# Output of a DFT surrogate for real and hypothetical materials

Calculations on As3Ge (P-4m2, No. 115) with ML-PBEsol + spin-orbit coupling yield a resistivity at 300 K of 28.9 μΩ cm.
Calculations on SnAg3Hf (Im-3m, No. 229) with ML-DFT-r2SCAN yield a resistivity at 300 K of 29.6 μΩ cm.
Calculations on MoV2Si3 (P-62m, No. 189) with ML-DFT-r2SCAN yield a resistivity at 300 K of 58 μΩ cm.
With ML-DFT-PBEsol, we obtain for Zn2Ag2U (I4/mmm, No. 139) a resistivity at 300 K of 34.3 μΩ cm.
With ML-DFT-r2SCAN, we obtain for Ga4Ba9 (I4/m, No. 87) a resistivity at 300 K of 268 μΩ cm.
Calculations on In6RhSb2 (P-62m, No. 189) with ML-DFT-r2SCAN yield a resistivity at 300 K of 42.7 μΩ cm.
Calculations on Au4Nb (I4/m, No. 87) with ML-DFT-PBEsol yield a resistivity at 300 K of 29.1 μΩ cm.
Calculations on ScPdCa (Pbcm, No. 57) with ML-DFT-r2SCAN yield a resistivity at 300 K of 57 μΩ cm.
Calculations on Au6Pt7Ho2La7 (P-3m1, No. 164) with ML-DFT-r2SCAN yield a resistivity at 300 K of 49 μΩ cm.
With ML-DFT-PBEsol, we obtain for Rh4Co5 (I4/mmm, No. 139) a resistivity at 300 K of 7.9 μΩ cm.
With ML-DFT-r2SCAN, we obtain for Zr5HfSc6 (C2/m, No. 12) a resistivity at 300 K of 115 μΩ cm.
With ML-DFT-r2SCAN, we obtain for CaIn4Te3 (P2/c) a resistivity at 300 K of 120 μΩ cm.
With ML-DFT-PBEsol, we obtain for Ta3Zr3C (Fd-3m, No. 227) a resistivity at 300 K of 204 μΩ cm.
With ML-DFT-r2SCAN, we obtain for PrPa2Ni3 (Cmcm) a resistivity at 300 K of 75 μΩ cm.
With ML-DFT-PBEsol, we obtain for Al8In (I4/mmm, No. 139) a resistivity at 300 K of 4.20 μΩ cm.
Calculations on Sc5UC5 (C2/m, No. 12) with ML-DFT-r2SCAN yield a resistivity at 300 K of 75 μΩ cm.